| compound | symmetry | case | theory | remark | result |
|---|---|---|---|---|---|
| In3AlP4 | P-43m | Si on Al's site | ML-hybrid DFT (HSE06) | further charges may be stable | donor level (+/0) above Ev 2.01 eV |
| Y3SrAs3Se | I-43m, No. 217 | - | ML-DFT (r2SCAN) | - | formation enthalpy -1.87 eV/atom |
| LiBa2Rh | R3m | - | ML-r²SCAN+rVV10 | - | predicted band gap 0.00 eV |
| Ta2GaC(0001)/α-W(110) junction | - | - | ML-r²SCAN+rVV10 | this method failed a lab check | work of separation 6.11 J/m^2 |
| monolayer WSe2 on VN(100) | - | - | ML-r²SCAN+rVV10 | - | work per unit area to rigidly separate the interface 0.53 J/m^2 |
| Ga5GeB2 | I4/mcm, No. 140 | (101) slab | ML-DFT (r2SCAN) | - | workfunction 4.33 eV |
| Sc6MnFe | Fmmm, No. 69 | - | ML-DFT (r2SCAN) | - | formation enthalpy 0.04 eV/atom |
| 2L-CuC2S2O6H6 | - | - | ML-r²SCAN+rVV10 | this method failed a lab check | work of separation 0.318 J/m^2 |
| CaGe(SO4)3 | R3c, No. 161 | - | ML-DFT (r2SCAN) | - | high-frequency dielectric constant 2.53 |
| a-Hf19.6Ba13.2Zr4.9O62.3 | - | - | ML-r²SCAN+rVV10 | a learned potential made the glass | mass density (ρ) 7.12 g/cc |
| Ge2P2Se6 | P2_1/c, No. 14 | interstitial Li | an ML model of the study of a defect (r²SCAN+rVV10, against HSE06's band edges) | further charges may be stable | ΔHf of the defect at EF = E_VBM + Eg/2 in its most favorable growth limit 0.77 eV |
| a-GeTeS (atomic ratio Ge:Te:S = 51:30:19) | - | - | ML-r²SCAN+rVV10 | a learned potential made the glass | E 32.5 GPa |
| a-AlAsTe (atomic ratio Al:As:Te = 39:13:48) | - | - | ML-r²SCAN with HSE06's shift | a learned potential made the glass; this method failed a lab check | predicted optical band gap (Tauc) 1.41 eV |
| MoFeGe | Cmcm, No. 63 | (130) slab | ML-RPBE | - | nitrogen adsorption energy calculated with the RPBE functional -0.78 eV |
| Zr3Re5Au | R-3, No. 148 | (11-20) slab | ML-DFT (r2SCAN) | - | workfunction 4.04 eV |
| La3CuSnSe3 | Cc, No. 9 | (001) slab, from the bulk band edges | ML-DFT (r2SCAN) | - | VBM depth below vacuum 4.16 eV |
| RhTe2/1L WSi2N4 | - | - | ML-r²SCAN+rVV10 | - | work per unit area to rigidly separate the interface 0.29 J/m^2 |
| Te | R-3, No. 148 | interstitial H | ML-r²SCAN+rVV10 with HSE06 band edges | further charges may be stable | donor level (+/0) above Ev 0.60 eV |
| a-SbSe (atomic ratio Sb:Se = 18:82) | - | - | an ML model of a learned potential | - | mass density (ρ) 4.69 g/cc |
| La2Ti2Si2O11 | C2/m, No. 12 | - | ML-hybrid DFT (HSE06) | - | predicted band gap 4.35 eV |
| a-SiO2/(Dy,Tc)Ox/a-HfO2 (Dy:Tc = 75:25 in the interlayer) | - | - | ML-DFT (r2SCAN) | a learned potential made the glass; this method failed a lab check; the HfO2 is largely crystalline | shift in threshold voltage -0.334 V |
| SrCa2B2 | I4/mmm | (102) surface | ML-DFT (r2SCAN) | - | workfunction 2.67 eV |
| In0.5625Ga0.4375As0.25P0.75/In0.75Al0.25As0.75P0.25 on GaSb(110) | - | - | ML-HSE06 + SOC | this method failed a lab check | conduction band offset Ec(In0.75Al0.25As0.75P0.25) − Ec(In0.5625Ga0.4375As0.25P0.75) 0.15 eV |
| Cs3KNp2Te6 | C2/m, No. 12 | (001) slab, from the bulk band edges | ML-DFT (r2SCAN) | - | VBM depth below vacuum 2.70 eV |